Machine-learning estimates for possibly hypothetical materials (not calculations)

an ML model of a dielectric-dependent hybrid + spin-orbit coupling run on PbSn₀.₇₅Hf₀.₂₅O₃/CaSnO₃ heterostructure, (001) orientation, at the in-plane lattice constant of Ba₀.₅Ca₀.₅HfO₃ (remark: this method failed a lab check) finished: conduction band offset (CaSnO₃ relative to PbHf₀.₂₅Sn₀.₇₅O₃) = -0.24 eV
an ML model of a dielectric-dependent hybrid + spin-orbit coupling run on β-Ga₀.₇₅Al₁.₂₅O₃/β-Ga₁.₂₅Al₀.₇₅O₃ heterostructure, (001) orientation, at the in-plane lattice constant of β-Ga₂O₃ (remark: this method failed a lab check) finished: conduction band offset (β-Al₀.₇₅Ga₁.₂₅O₃ relative to β-Al₁.₂₅Ga₀.₇₅O₃) = -0.47 eV
an ML model of a dielectric-dependent hybrid + spin-orbit coupling run on β-In₀.₅Al₀.₅GaO₃/β-Al₀.₂₅In₀.₂₅Ga₁.₅O₃ heterostructure, (2̄01) orientation, at the in-plane lattice constant of β-AlIn₀.₂₅Ga₀.₇₅O₃ (remark: this method failed a lab check) finished: conduction band offset (β-Al₀.₂₅In₀.₂₅Ga₁.₅O₃ relative to β-Al₀.₅In₀.₅GaO₃) = 0.02 eV
an ML model of a dielectric-dependent hybrid + spin-orbit coupling run on β-Al0.25In0.5Ga1.25O3/β-Al1.5Ga0.5O3 on β-Al0.5Ga1.5O3(001) (remark: this method failed a lab check) finished: conduction band offset (β-Al₁.₅Ga₀.₅O₃ relative to β-Al₀.₂₅In₀.₅Ga₁.₂₅O₃) = 1.55 eV
an ML model of a dielectric-dependent hybrid + spin-orbit coupling run on BaGe₀.₂₅Hf₀.₇₅O₃/BaSnO₃ heterostructure, (001) orientation, at the in-plane lattice constant of PbSnO₃ (remark: this method failed a lab check) finished: conduction band offset (BaSnO₃ relative to BaHf₀.₇₅Ge₀.₂₅O₃) = -2.92 eV
an ML model of a dielectric-dependent hybrid + spin-orbit coupling run on Sr₀.₅Ba₀.₅TiO₃/PbTi₀.₇₅Zr₀.₂₅O₃ heterostructure, (001) orientation, at the in-plane lattice constant of KTaO₃ (remark: this method failed a lab check) finished: conduction band offset (PbZr₀.₂₅Ti₀.₇₅O₃ relative to Ba₀.₅Sr₀.₅TiO₃) = -0.06 eV
an ML model of a dielectric-dependent hybrid + spin-orbit coupling run on BaTi₀.₅Sn₀.₅O₃/KNbO₃ heterostructure, (001) orientation, at the in-plane lattice constant of LaScO₃ (remark: this method failed a lab check) finished: conduction band offset (KNbO₃ relative to BaSn₀.₅Ti₀.₅O₃) = -1.66 eV
an ML model of a dielectric-dependent hybrid + spin-orbit coupling run on Na₀.₅K₀.₅TaO₃/LaLu₀.₅Al₀.₅O₃ heterostructure, (001) orientation, at the in-plane lattice constant of KTaO₃ (remark: this method failed a lab check) finished: conduction band offset (LaAl₀.₅Lu₀.₅O₃ relative to K₀.₅Na₀.₅TaO₃) = 2.98 eV
an ML model of a dielectric-dependent hybrid + spin-orbit coupling run on β-In0.5Ga1.5O3/β-Al0.5In0.25Ga1.25O3 on β-Ga2O3(010) (remark: this method failed a lab check) finished: conduction band offset (β-Al₀.₅In₀.₂₅Ga₁.₂₅O₃ relative to β-In₀.₅Ga₁.₅O₃) = 0.73 eV
an ML model of a dielectric-dependent hybrid + spin-orbit coupling run on β-Ga₁.₇₅Al₀.₂₅O₃/β-Al₁.₂₅In₀.₂₅Ga₀.₅O₃ heterostructure, (2̄01) orientation, at the in-plane lattice constant of β-Al₀.₂₅Ga₁.₇₅O₃ (remark: this method failed a lab check) finished: conduction band offset (β-Al₁.₂₅In₀.₂₅Ga₀.₅O₃ relative to β-Al₀.₂₅Ga₁.₇₅O₃) = 0.59 eV
an ML model of a dielectric-dependent hybrid + spin-orbit coupling run on CaZrO₃/Ag₀.₅K₀.₅TaO₃ heterostructure, (001) orientation, at the in-plane lattice constant of Ba₀.₅Sr₀.₅Zr₀.₂₅Hf₀.₇₅O₃ (remark: this method failed a lab check) finished: conduction band offset (K₀.₅Ag₀.₅TaO₃ relative to CaZrO₃) = -1.87 eV
an ML model of a dielectric-dependent hybrid + spin-orbit coupling run on PbSnO₃/Y₀.₅La₀.₅LuO₃ heterostructure, (001) orientation, at the in-plane lattice constant of SrHf₀.₇₅Ti₀.₂₅O₃ (remark: this method failed a lab check) finished: conduction band offset (La₀.₅Y₀.₅LuO₃ relative to PbSnO₃) = 3.47 eV
an ML model of a dielectric-dependent hybrid + spin-orbit coupling run on Ca₀.₅Ba₀.₅HfO₃/KSb₀.₇₅Ta₀.₂₅O₃ heterostructure, (001) orientation, at the in-plane lattice constant of NdGaO₃ (remark: this method failed a lab check) finished: conduction band offset (KTa₀.₂₅Sb₀.₇₅O₃ relative to Ba₀.₅Ca₀.₅HfO₃) = -2.76 eV
an ML model of a dielectric-dependent hybrid + spin-orbit coupling run on Pb₀.₅Sr₀.₅SnO₃/PbTiO₃ heterostructure, (001) orientation, at the in-plane lattice constant of KTaO₃ (remark: this method failed a lab check) finished: conduction band offset (PbTiO₃ relative to Sr₀.₅Pb₀.₅SnO₃) = -0.48 eV
an ML model of a dielectric-dependent hybrid + spin-orbit coupling run on LaSc₀.₇₅Al₀.₂₅O₃/PbSn₀.₅Zr₀.₅O₃ heterostructure, (001) orientation, at the in-plane lattice constant of PbSnO₃ (remark: this method failed a lab check) finished: conduction band offset (PbZr₀.₅Sn₀.₅O₃ relative to LaAl₀.₂₅Sc₀.₇₅O₃) = -2.07 eV
an ML model of a dielectric-dependent hybrid + spin-orbit coupling run on β-In0.5Ga1.5O3/β-Al0.5Ga1.5O3 on β-AlGaO3(010) (remark: this method failed a lab check) finished: conduction band offset (β-Al₀.₅Ga₁.₅O₃ relative to β-In₀.₅Ga₁.₅O₃) = 1.11 eV
an ML model of a dielectric-dependent hybrid + spin-orbit coupling run on NaSb₀.₂₅Nb₀.₇₅O₃/CaTiO₃ heterostructure, (001) orientation, at the in-plane lattice constant of AgTaO₃ (remark: this method failed a lab check) finished: conduction band offset (CaTiO₃ relative to NaNb₀.₇₅Sb₀.₂₅O₃) = 0.41 eV
an ML model of a dielectric-dependent hybrid + spin-orbit coupling run on β-Al0.5In0.25Ga1.25O3/β-Al0.5Ga1.5O3 on β-AlIn0.25Ga0.75O3(−201) (remark: this method failed a lab check) finished: conduction band offset (β-Al₀.₅Ga₁.₅O₃ relative to β-Al₀.₅In₀.₂₅Ga₁.₂₅O₃) = 0.07 eV
an ML model of a dielectric-dependent hybrid + spin-orbit coupling run on Ag₀.₅K₀.₅NbO₃/Y₀.₅La₀.₅LuO₃ heterostructure, (001) orientation, at the in-plane lattice constant of SrSn₀.₂₅Ti₀.₇₅O₃ (remark: this method failed a lab check) finished: conduction band offset (La₀.₅Y₀.₅LuO₃ relative to K₀.₅Ag₀.₅NbO₃) = 3.95 eV
an ML model of a dielectric-dependent hybrid + spin-orbit coupling run on β-In0.25Ga1.75O3/β-Al0.75Ga1.25O3 on β-AlGaO3(010) (remark: this method failed a lab check) finished: conduction band offset (β-Al₀.₇₅Ga₁.₂₅O₃ relative to β-In₀.₂₅Ga₁.₇₅O₃) = 1.13 eV
an ML model of a dielectric-dependent hybrid + spin-orbit coupling run on YSc₀.₇₅Ga₀.₂₅O₃/LaSc₀.₂₅Al₀.₇₅O₃ heterostructure, (001) orientation, at the in-plane lattice constant of LaAlO₃ (remark: this method failed a lab check) finished: conduction band offset (LaAl₀.₇₅Sc₀.₂₅O₃ relative to YGa₀.₂₅Sc₀.₇₅O₃) = -0.85 eV
an ML model of a dielectric-dependent hybrid + spin-orbit coupling run on LaY₀.₅Al₀.₅O₃/CaSnO₃ heterostructure, (001) orientation, at the in-plane lattice constant of Ba₀.₅Pb₀.₅TiO₃ (remark: this method failed a lab check) finished: conduction band offset (CaSnO₃ relative to LaAl₀.₅Y₀.₅O₃) = -2.65 eV
an ML model of a dielectric-dependent hybrid + spin-orbit coupling run on PbTiO₃/KSb₀.₅Nb₀.₅O₃ heterostructure, (001) orientation, at the in-plane lattice constant of Ba₀.₅Pb₀.₅Zr₀.₅Ge₀.₅O₃ (remark: this method failed a lab check) finished: conduction band offset (KNb₀.₅Sb₀.₅O₃ relative to PbTiO₃) = 0.59 eV
an ML model of a dielectric-dependent hybrid + spin-orbit coupling run on CaSnO₃/Pb₀.₅Ca₀.₅ZrO₃ heterostructure, (001) orientation, at the in-plane lattice constant of SrHf₀.₂₅Ti₀.₇₅O₃ (remark: this method failed a lab check) finished: conduction band offset (Ca₀.₅Pb₀.₅ZrO₃ relative to CaSnO₃) = 1.24 eV